Surrogate-model predictions

ML-r2SCAN+rVV10 predicts that Fm-3m CoSi2(110) on P63mc ZnO(11-20) (remark: this method failed a lab check: work of separation) has a work of separation of 2.03 J m-2.

ML-r2SCAN+rVV10 gives CuGaS2(101) (I-42d)/ZrS2(0001) (P-3m1) a work of separation of 0.33 J m-2.

ML-r2SCAN+rVV10 gives Tl(0001) on a TiAl-terminated antiperovskite-type Ti3AlN(111) substrate (remark: this method has passed no lab check, and failed one on pairs that react) a work of separation of 1.85 J m-2.

ML-r2SCAN+rVV10 gives Be(0001) (P6_3/mmc)/TiGa3(001) (I4/mmm) a work of separation of 3.16 J m-2.

ML-r2SCAN+rVV10 predicts that C2/c GdNbO4(010) on I-43d Sc4C3(110) has a work of separation of 1.69 J m-2.

ML-r2SCAN+rVV10 gives Cu3VSe4(110) (P-43m)/KHgF3(110) (Pm-3m) a work of separation of 0.68 J m-2.

ML-r2SCAN+rVV10 gives Os(0001) on Mo2N(100) (anti-anatase structure) (remark: this method has passed no lab check, and failed one on pairs that react) a work of separation of 4.39 J m-2.

ML-r2SCAN+rVV10 predicts that VIr3(110) (Pm-3m)/NaCl(100) (Fm-3m) (remark: this method failed a lab check: work of separation) has a work of separation of 0.7 J m-2.

ML-r2SCAN+rVV10 predicts that HfSi(110) (Pnma)/AlN(11-20) (P6_3mc) (remark: this method failed a lab check: work of separation) has a work of separation of 1.69 J m-2.

ML-r2SCAN+rVV10 gives RbCl(110) (Fm-3m)/Sr2Ta2O7(010) (Cmcm) a work of separation of 0.53 J m-2.

ML-r2SCAN+rVV10 gives ThIr5(11-21) (P6/mmm)/W(111) (Im-3m) a work of separation of 5.18 J m-2.

ML-r2SCAN+rVV10 gives Cu3TaSe4(110) (P-43m)/Bi2TeO5(100) (Aem2) a work of separation of 0.49 J m-2.